CdMg15B144N16 (#160), neutral vacancy on the N sublattice, N-rich | ML-r²SCAN | defect formation energy 4.3 eV